Estimates, from a fitted model

Columns: ML-estimated band gap [electron volts]; ML-estimated thermal conductivity [W/(m K)]
K2PdSi2, 1.36 2.0
Li10MnGa4Se12, 2.71 2.2
P4H6C3O3, 3.53 3.1
Ca3Er2(NbSe4)4, 1.01 0.78
ZnS0.86O0.14, 3.13 5.6
CaCe2Se4 (space group I-43d, no. 220), 1.82 1.2
Zn0.7Mn0.3Ga2Se4, 2.41 2.3
TaCu0.2Ag2.8Se4, 2.18 0.9
ZnSiSb2, 1.18 13
Sr3Fe1.8Bi0.2O5Br2, 2.09 3.3
Zn0.3Mg0.7WO4, 4.09 3.1
FeAgSe1.9S0.1, 0.37 1.9
FeSb2MoO7, 1.83 1.9
In2FeS2.93Se1.07, 1.31 2.0
Cd0.08Pb0.92Se, 0.29 1.1
Co0.95Cu0.05NiP4O12, 3.80 3.8
MgAg2SiS4 (space group Pc, no. 7), 3.26 0.53
Bi0.88Dy0.12VO4, 2.67 1.6
In2Bi3O7I0.8Cl0.2, 2.72 1.1
Nd3GaCuSe7, 1.82 0.8
Cs1.6Rb0.4TeF6, 5.23 0.60
Ba2As0.31Bi1.69Se5, 0.96 0.50
Tb2Ti2S7, 0.80 1.0
Na3Ga6ClO10, 4.43 3.5